Machine-learning estimates, not calculations

compound, space group, case, theory, result
baddeleyite-type HfO2, -, Se on O's site next to Y on Hf's site, ML-estimated HSE06, Fermi-level-dependent binding energy at mid-gap 0.18 eV
hexagonal BN, -, La_B substitution paired with an O atom at an interstitial site, ML-predicted HSE06, complex binding energy with E_F at the valence band's top 1.92 eV
Cu₂O, Pn3̄m, vanadium interstitial defect paired with N replacing O, estimated HSE06, Eb (energy released on pairing) for N_O⁻ + vanadiumᵢ⁺ ⇌ (N_O–vanadiumᵢ)⁰ 1.12 eV
4H-SiC, -, C on Si's site next to I on C's site, ML-predicted HSE06, charge-conserving binding energy for C_Si(0) + I_C(+1) → C_Si–I_C(+1) 2.33 eV
"SiGe, ordered as zinc blende (the real alloy is random)", -, P on Ge's site next to interstitial Cu, estimated HSE06, pair binding energy at total charge +2 -0.28 eV
wurtzite BeO, -, substitutional Ge on the Be site with Sr substituting for Be as its nearest neighbour, ML-HSE06, binding energy (positive if they attract) (Ge_Be(-2) + Sr_Be(0) → Ge_Be–Sr_Be(-2)) 0.77 eV
bixbyite In2O3, -, Be-on-In substitution in the first coordination shell of a single H interstitial, ML-predicted HSE06, binding energy of the complex formed via Be_In(-1) + H_i(+1) → Be_In–H_i(0) 1.11 eV
monoclinic ZrO2, -, Ba occupying one Zr site and the Ga_Zr substitutional defect side by side, ML-predicted HSE06, binding energy (attraction positive) for Ba_Zr(-2) + Ga_Zr(-1) → Ba_Zr–Ga_Zr(-3) 0.41 eV
InGaZnO4, P2/m, "complex of As replacing a Zn atom and substitutional P on the O sublattice, an ordered alloy", surrogate HSE06, association energy for As_Zn(+1) + P_O(-1) → As_Zn–P_O(0) 1.05 eV
zircon (ZrSiO4), -, substitutional Re on the Zr site with a single N atom replacing O as its nearest neighbour, ML-estimated HSE06, fixed-charge binding energy for N_O(0) + Re_Zr(+3) → N_O–Re_Zr(+3) 0.4 eV
wurtzite GaN, "P6₃mc, hexagonal", complex of a vacant gallium site and a vanadium interstitial defect, surrogate HSE06, "binding energy Eb (> 0 is attractive) for p-type limit, EF = Ev 2.44 eV"
monoclinic Ga2O3, -, Mo on Ga's site next to Ta on Ga's site, ML-estimated HSE06, energy released by the reaction Mo_Ga(0) + Ta_Ga(0) → Mo_Ga–Ta_Ga(0) 0.21 eV
zinc-blende GaSb, F-43m, nearest-neighbour pair of Cl at an interstitial site and Sr substituting for Ga, ML-predicted HSE06, charge-neutral pair binding energy 0.97 eV
alpha-quartz GeO2, P3121, complex of carbon at an oxygen site and sulfur substituting for oxygen, ML-HSE06, neutral complex dissociation energy 0.99 eV
wurtzite ZnO, P63mc, C_O-Te_O pair, ML-HSE06, binding energy evaluated at the valence band's top 0.44 eV
alpha-Ge, -, first-neighbour pair formed by one Te atom in place of a host Ge atom and Te at a site normally held by Ge, ML-predicted HSE06, binding energy with pair and constituents neutral -0.13 eV
diamond cubic Si, Fd-3m, interstitial O paired with the Cr interstitial at nearest-neighbour distance, estimated HSE06, fixed-charge binding energy for Cr_i(0) + O_i(0) → Cr_i–O_i(0) 0.55 eV
Si2N2O, Cmc21, Zr on Si's site next to a vacancy of Si, estimated HSE06, binding energy with pair and constituents neutral 1.66 eV
rhombohedral LaAlO3, -, Sb atom occupying a La site beside Ge replacing a La atom, ML-estimated HSE06, "binding energy, neutral complex from neutral partners 0.5 eV"
HfZrO4, Pc, "Mg_Zr-W_Hf complex, an ordered alloy", ML-HSE06, binding energy of the complex formed via Mg_Zr(0) + W_Hf(+2) → Mg_Zr–W_Hf(+2) 0.41 eV
beta-Si3N4, P63/m, nearest-neighbour configuration of As substituting for N and Nb at a site normally held by Si, ML-HSE06, binding energy (positive if they attract) (between neutral defects) 0.62 eV
MgO, Fm-3m, "extra, interstitial Li atom beside Ga substituting for O", estimated HSE06, binding energy (positive if they attract) (Ga_O(+3) + Li_i(+1) → Ga_O–Li_i(+4)) -0.79 eV
hexagonal La2O3, -, nearest-neighbor pair of Zn replacing a La atom and C in place of one O atom, ML-HSE06, binding energy (positive if they attract) (C_O(+4) + Zn_La(-1) → C_O–Zn_La(+3)) 2.62 eV
bulk 2H-MoS2, -, complex of one Ta atom in place of a host Mo atom and a single O interstitial at nearest-neighbour separation, surrogate HSE06, binding energy with pair and constituents neutral 0.11 eV
CaF2, Fm-3m, interstitial Cl atom and the Si_Ca substitutional defect on neighbouring sites, estimated HSE06, binding energy (positive if they attract) (Fermi level at the conduction band's bottom) 0.21 eV
α-quartz SiO2, -, F_i interstitial beside silver in place of one silicon atom, ML-estimated HSE06, complex binding energy for total charge -2 0.74 eV
α-Al2O3, -, 1NN complex of the Al vacancy with substitutional S on the O site, ML-predicted HSE06, binding energy associated with S_O(+3) + v_Al(+2) → S_O–v_Al(+5) 6.35 eV
tetragonal SrTiO3, I4/mcm, Ge_Sr-V_Ti complex, estimated HSE06, association energy for Ge_Sr(+2) + v_Ti(-4) → Ge_Sr–v_Ti(-2) 0.9 eV
zinc-blende CdTe, -, I_Te substitution paired with potassium at a cadmium site, ML-estimated HSE06, binding energy associated with I_Te(+1) + K_Cd(-1) → I_Te–K_Cd(0) 0.61 eV
2H-WSe2, P63/mmc, La on W's site next to Mo on W's site, ML-estimated HSE06, binding energy (positive if they attract) (Fermi level at the valence band's top) 0.09 eV
zinc-blende BAs, -, Ni_i interstitial beside Si in place of one B atom, ML-estimated HSE06, binding energy evaluated at the valence band's top -0.02 eV
wurtzite AlN, P63mc, complex of W replacing an Al atom and W in place of one Al atom, estimated HSE06, reaction energy gain for W_Al(+1) + W_Al(+2) → W_Al–W_Al(+3) -0.61 eV